Approximate values: calculated results with some random noise added.

We report the approximate r2SCAN meta-GGA energy to transfer the dopant from the In0.5Al0.5As interior to the interface for a substitutional S impurity (As or P site) at the In0.5Al0.5As/InP(001) interface (0.72×10¹⁴ per cm²) as about -0.1 eV.
For P in place of Ge or Si at the interface of Si0.5Ge0.5 on Si(110) (1.19×10¹⁴ per cm²) (remark: the alloy is an ordered stand-in), approximate HSE06 hybrid DFT gives the energy to transfer the dopant from the Si0.5Ge0.5 interior to the interface as about 0.01 eV.
What does approximate r2SCAN meta-GGA give for the impurity energy at the interface relative to the Si interior of H_i at the Si0.75Ge0.25/Si(001) heterointerface (0.84×10¹⁴ per cm²) (remark: the alloy is an ordered stand-in)? about 0.02 eV.
The table lists the approximate r2SCAN meta-GGA impurity energy at the interface relative to the Si interior for an interfacial Bi_Ge or Bi_Si defect in the Si0.75Ge0.25/Si(110) heterostructure (0.6×10¹⁴ per cm²) (remark: the alloy is an ordered stand-in) as about -0.01 eV.
When a substitutional Sc impurity (Al or Ga site) at the AlAs/GaAs(001) interface (1.56×10¹⁴ per cm²) is treated with approximate HSE06 hybrid DFT, the energy to transfer the dopant from the GaAs interior to the interface is -0.08 eV.
When Se substituting for Ge or Si at the Ge/Si(111) heterointerface (1.95×10¹⁴ per cm²) is treated with approximate r2SCAN meta-GGA, the impurity energy at the interface relative to the Ge interior is -0.21 eV.
According to approximate HSE06 hybrid DFT, the energy to transfer the dopant from the Al0.25Ga0.75N interior to the interface for a substitutional Cd impurity (Al or Ga site) at the Al0.25Ga0.75N/GaN(0001) interface (2.85×10¹⁴ per cm²) equals -0.06 eV.
With the approximate HSE06 hybrid DFT functional, the energy to transfer the dopant from the Si0.5Ge0.5 interior to the interface for substitutional Sn on Ge or Si sites at the Si0.5Ge0.5/Ge(001) interface (1.55×10¹⁴ per cm²) (remark: the alloy is an ordered stand-in) works out to about -0.1 eV.
Within approximate r2SCAN meta-GGA, the energy to transfer the dopant from the In0.5Ga0.5P interior to the interface for interstitial Cu at the In0.5Al0.5P/In0.5Ga0.5P(001) interface (1.55×10¹⁴ per cm²) comes to about -0.12 eV.
The energy to transfer the dopant from the Al0.25Ga0.75As interior to the interface that approximate r2SCAN meta-GGA assigns to antimony occupying the arsenic site at the boundary between the Al0.25Ga0.75As layer and the underlying GaAs(001) (0.78×10¹⁴ per cm²) is 0.0 eV.
Turning to S in place of Ge or Si at the interface of Ge on Si(110) (1.59×10¹⁴ per cm²), the approximate HSE06 hybrid DFT impurity energy at the interface relative to the Ge interior amounts to 0.0 eV.
Based on approximate r2SCAN meta-GGA, the impurity energy at the interface relative to the Ge interior for the Na interstitial at the interface between the Ge layer and the underlying Si0.25Ge0.75(001) (0.79×10¹⁴ per cm²) (remark: the alloy is an ordered stand-in) is estimated at -0.01 eV.
Our approximate r2SCAN meta-GGA estimate of the impurity energy at the interface relative to the Si interior for an interfacial S_Ge or S_Si defect in the Si0.5Ge0.5/Si(001) heterostructure (0.84×10¹⁴ per cm²) (remark: the alloy is an ordered stand-in) is about -0.10 eV.
For the energy to transfer the dopant from the Al0.25Ga0.75N interior to the interface of a substitutional In impurity (Al or Ga site) at the Al0.25Ga0.75N/GaN(0001) interface (0.71×10¹⁴ per cm²), approximate r2SCAN meta-GGA yields about -0.02 eV.
Evaluating the energy to transfer the dopant from the In0.5Ga0.5P interior to the interface for a substitutional S impurity (As or P site) at the In0.5Ga0.5P/GaAs(001) interface (1.56×10¹⁴ per cm²) with approximate r2SCAN meta-GGA gives 0.03 eV.
The approximate r2SCAN meta-GGA value of the impurity energy at the interface relative to the Si interior for GaP on Si(001) with Te incorporated on Si sites at the interface (0.84×10¹⁴ per cm²) is 0.0 eV.
Method: approximate HSE06 hybrid DFT; property: energy to transfer the dopant from the InP interior to the interface; structure: a substitutional Ge impurity (Al or In site) at the In0.5Al0.5As/InP(001) interface (1.43×10¹⁴ per cm²); value: about -0.18 eV.
Our approximate r2SCAN meta-GGA estimate of the impurity energy at the interface relative to the Si interior for an interfacial Zn_Ge or Zn_Si defect in the Si0.5Ge0.5/Si(111) heterostructure (0.65×10¹⁴ per cm²) (remark: the alloy is an ordered stand-in) is -0.49 eV.
